Machine-learned estimates follow: all values approximate what the named method would give, and none is a calculation or measurement. Some random noise has been added.

The ML-r2SCAN functional places the interfacial work of separation for Ir(111) on GeO2(0001) (quartz structure) with B at a dose of 3.6e14 cm^-2 where the two meet (remark: not checked against measurements) at 0.1 J/m².
The short answer is that the ML-r2SCAN+rVV10 work of separation (relaxed separated slabs minus the joined interface, per unit area, with the impurity on its preferred side) for an overlayer of Pt3Sn(111) on V-ended VB2(0001) (aluminium diboride structure) with Al at a dose of 6.0e14 cm^-2 at the buried interface (remark: this method has passed no lab check, and failed one on pairs that react) is 4.43 J/m².
What does ML-r2SCAN+rVV10 give for the relaxed work of separation (cost per unit area of detaching the film, with the impurity on the more favourable face) of the Cd(0001)/tetragonal zirconia-type ZrO2(101) interface after the addition of Cl at a dose of 1.2e15 cm^-2 (remark: this method failed a lab check: a work of adhesion's change between two substrates)? 0.6 J/m2.
When a layer of Ag(001) on a substrate of Ta-ended Ta2B(001) (CuAl2 structure) with Cr at 13.5 atoms per nm² sandwiched between them (remark: not checked against measurements) is treated with ML-r2SCAN, the separation energy per unit area (after relaxation, impurity kept on the side that minimizes the energy) is 2.67 J/m2.
For W(110) deposited over S at 0.50 monolayer coverage on Nb2O5(111) (B-type pentoxide structure) (remark: this method failed a lab check: a work of adhesion's change between two substrates), ML-r2SCAN+rVV10 gives the interfacial work of separation as about 0.3 J/m².
Based on ML-r2SCAN, the relaxed interfacial work of separation for Pd2Si(11-21) (Fe2P structure) coated with Ag(111), with a sheet density of 4.7e14 C atoms per cm² at the boundary (remark: not checked against measurements) is estimated at 1.6 J/m².
The ML-r2SCAN+rVV10 prediction for the work of separation after relaxation of the NiAl(110)/MoC(10-10) (tungsten carbide structure) interface with N at a dose of 9.5e14 cm^-2 (remark: this method has passed no lab check, and failed one on pairs that react) is 2.8 J/m².
The ML-r2SCAN value of the relaxed work of separation (cost per unit area of detaching the film, with the impurity on the more favourable face) for the RuAl(110)-on-NiGe(011) (MnP structure) interface carrying H at 0.14 monolayer coverage (remark: not checked against measurements) is 2.3 J/m².
Using ML-r2SCAN+rVV10, we find that the relaxed work of separation (impurity left on the energetically preferred surface) for the Sb(0001)/MnP-type NiSi(011) interface with 10.1 atoms/nm² of S (remark: this method has passed no lab check, and failed one on pairs that react) is about 0.5 J/m².
For the work of separation after relaxation for the interface between Li(110) and ZrN(001) (rock salt structure) containing Cl at a coverage of 3/4 ML (remark: this method has passed no lab check, and failed one on pairs that react), the ML-r2SCAN+rVV10 value is 1.1 J/m².
For Cu(111) on β-gallia-type Ga2O3(100) with an amount of P equivalent to 0.10 ML between them (remark: not checked against measurements), the ML-r2SCAN relaxed separation work (lower of the values for leaving the impurity on the film or on the substrate) is 0.01 J/m2.
The value we adopt for the ML-r2SCAN relaxed work of adhesion of the interface between V(110) and Ti5Si3(10-10) (Mn5Si3 structure) containing 1/2 ML of H (remark: not checked against measurements) is 3.8 J/m².
What does ML-r2SCAN+rVV10 give for the relaxed separation energy per unit area of the Pd(001)/polar orthorhombic hafnia-type ZrO2(110) stack with 1.1e15 atoms/cm² of F between the layers (remark: this method failed a lab check: a work of adhesion's change between two substrates)? about 2.0 J/m².
Property: work of separation; system: a film of CuAu(101) on TiSi2(010) (C49 structure) with 3.2 atoms of Si per square nanometre at the interface (remark: this method has passed no lab check, and failed one on pairs that react); ML-r2SCAN+rVV10 value: 2.7 J/m².
For BaO-ended BaTiO3(001) (cubic perovskite structure) covered first with Ti at a coverage of 0.90 ML and then with Pd(001) (remark: not checked against measurements), we find the ML-r2SCAN work of adhesion (energy per area to part the interface into relaxed surfaces, leaving the impurity where the energy is lower) to be 1.8 J/m2.
